Machine-learning estimates, not calculations

At the surrogate r2SCAN level, diffusion of interstitial tantalum in 3C-SiC (q = 0) shows a migration barrier of 1.64 eV.